Approximate values from a learned model (not calculations).

With ML-HSE06, we obtain for interstitial Ti in BaTiO3 in R-3c (remark: further charges may be stable) a transition level ε(0/-1) measured from the VBM of 3.5 eV.

Calculations on the point defect N(O) in cubic Al2(CO3)3 in I213, #199 with ML-r²SCAN with HSE06 band edges (remark: further charges may be stable) yield a transition level ε(0/-1) measured from the VBM of 3.5 eV.

With ML-HSE06, we obtain for Ta on Mo's site in BaMo3O10 in P21/c (remark: further charges may be stable) a transition level ε(0/-1) measured from the VBM of 1.5 eV.

With ML-r²SCAN+rVV10 with HSE06 band edges, we obtain for the point defect V(Lu) in monoclinic LuMoN3 (lutetium molybdenum nitride) in C2/c, #15 (remark: further charges may be stable) a transition level ε(0/-1) measured from the VBM of 1.3 eV.

With ML-HSE06, we obtain for the point defect N(O) in orthorhombic KNb3O8 (potassium niobium oxide) in Cmcm, #63 (remark: further charges may be stable) a transition level ε(0/-1) measured from the VBM of 1.5 eV.

With ML-r²SCAN with HSE06 band edges, we obtain for the point defect Sn(In) in cubic ordered In0.75Ga0.25P in P-43m, #215 (remark: further charges may be stable) a transition level ε(0/-1) measured from the VBM of 1.8 eV.

With ML-HSE06, we obtain for the point defect V(Te) in monoclinic Fe3SnTe2SeS in Cc, #9 (remark: further charges may be stable) a transition level ε(0/-1) measured from the VBM of 0.8 eV.

Calculations on the point defect La(Ba) in triclinic BaY2Si2O7F2 in P-1, #2 with ML-HSE06 (remark: further charges may be stable) yield a transition level ε(0/-1) measured from the VBM of 6.2 eV.

With ML-r²SCAN+rVV10 with HSE06 band edges, we obtain for the point defect N(Te) in rhombohedral BiSb3Te6 in R-3m, #166 (remark: further charges may be stable) a transition level ε(0/-1) measured from the VBM of 0.0 eV.

With ML-HSE06, we obtain for N on Se's site in Ag2BeGeSe4 in I-4 (remark: further charges may be stable) a transition level ε(0/-1) measured from the VBM of 0.1 eV.

With ML-HSE06, we obtain for the point defect Ta(Ga) in tetragonal Zn2GaTaO6 (zinc gallium tantalum oxide) in I4/m, #87 (remark: further charges may be stable) a transition level ε(0/-1) measured from the VBM of 4.6 eV.

Calculations on interstitial Cu in Cu2Se in P43212 with ML-r²SCAN with HSE06 band edges (remark: further charges may be stable) yield a transition level ε(0/-1) measured from the VBM of 1.4 eV.